{"formula": "amorphous Si8Sb62Se12S18 (at.%)", "xc": "ML-r²SCAN+rVV10", "remark": "a learned potential made the glass", "formation energy relative to the pure elements [eV/atom]": -0.1}
{"formula": "Y3LiSnSe7", "sg": "P63", "xc": "ML-DFT-HSE06", "predicted electronic band gap [eV]": 2.2}
{"formula": "Al4Ga7Ag4Au18", "sg": "P-31m", "xc": "ML-r²SCAN+rVV10", "shear modulus [GPa]": 23}
{"formula": "YO4", "sg": "P4/mbm", "xc": "ML-r²SCAN, quasi-harmonic to first order", "mean linear thermal expansion coefficient at 300 K from r2SCAN [×10⁻⁶ K⁻¹]": 19}
{"formula": "Ni7Ge4 (131) surface", "sg": "Cmcm", "xc": "ML-DFT-PBEsol", "surface energy γ [J/m^2]": 1.6}
{"formula": "Ni2SnGa", "sg": "Fm-3m", "case": "neutral missing nickel atom (V_Ni), nickel chemical potential at its upper limit", "xc": "ML-DFT-r2SCAN", "E_f [eV]": -0.2}
{"formula": "In2Ga2CuSnSe8", "sg": "I-4", "xc": "ML-DFT-r2SCAN", "enthalpy of formation [eV/atom]": -0.6}
{"formula": "ZrCu3", "sg": "P2_12_12", "case": "Cu–Zr antisite pair, charge: 0", "xc": "ML-DFT-r2SCAN", "formation energy of a pair of neighbouring anti-site defects [eV]": 1.5}
{"formula": "Li2BeTiO4", "sg": "I-4", "xc": "ML-DFT-HSE06", "predicted electronic band gap [eV]": 6.3}
{"formula": "Nd6LuAgIr2W2O22", "sg": "P-3m1", "case": "temperature: 300 K", "xc": "ML-DFT-r2SCAN", "isotopically pure lattice thermal conductivity [W/m·K]": 1.8}
{"formula": "CaO2H2(0001)/trigonal SiO2(01-11) stack", "xc": "ML-r²SCAN+rVV10", "remark": "this method failed a lab check", "interface separation energy [J/m^2]": 1.1}
{"formula": "AuSn(0001)/MgO2H2(0001) stack", "xc": "ML-r²SCAN+rVV10 with HSE06 band edges", "remark": "this method failed a lab check", "Schottky barrier Φn [eV]": 4.5}
{"formula": "Rh5Ir4Cu", "sg": "R-3", "xc": "ML-DFT-r2SCAN", "room-temperature resistivity [μΩ·cm]": 20}
{"formula": "RuSi", "sg": "Cmcm", "case": "(011) surface", "xc": "ML-r²SCAN+rVV10", "vacuum work function [eV]": 5.0}
{"formula": "alfredopetrovite (Al2(SeO3)3·6H2O)", "xc": "ML-r²SCAN+rVV10", "effective mass of holes [m0]": 12}
{"formula": "NdLaO3 deposited on GaN", "xc": "ML-r²SCAN with hybrid band edges", "remark": "a learned potential made the glass; this method failed a lab check; 4f levels left out", "conduction-band offset ΔEc (NdLaO3 minus GaN) [eV]": 1.5}
{"formula": "CuMg7Hg8O16", "sg": "C2/m", "xc": "ML-DFT-HSE06", "predicted electronic band gap [eV]": 2.6}
{"formula": "P63/mmc C(0001) on I-42d AgAlS2(110)", "xc": "ML-r²SCAN+rVV10 with HSE06 band edges", "remark": "this method failed a lab check", "Schottky barrier Φn [eV]": 0.9}
{"formula": "amorphous (ZrO2)0.8(BaO)0.2", "xc": "ML-r²SCAN+rVV10", "remark": "a learned potential made the glass", "formation energy relative to the pure elements [eV/atom]": -3.6}
{"formula": "amorphous In97W3 oxide", "xc": "ML-r²SCAN with HSE06's shift", "remark": "a learned potential made the glass; this method failed a lab check", "predicted Eg (Tauc) [eV]": 2.2}
{"formula": "ZrO2 covered by MnNb", "xc": "ML-DFT-r2SCAN", "remark": "a learned potential made the glass", "W_sep (unrelaxed) [J/m^2]": 3.2}
{"formula": "BaTe2O7", "sg": "Imma", "xc": "ML-DFT-r2SCAN", "enthalpy of formation [eV/atom]": -1.6}
{"formula": "amorphous W52Zr30La18 oxide", "xc": "ML-r²SCAN with HSE06's shift", "remark": "a learned potential made the glass; this method failed a lab check", "predicted Eg (Tauc) [eV]": 4.3}
{"formula": "TiN(100)/LaCuO2(01-12) stack", "xc": "ML-r²SCAN+rVV10", "remark": "this method failed a lab check", "interface separation energy [J/m^2]": 1.1}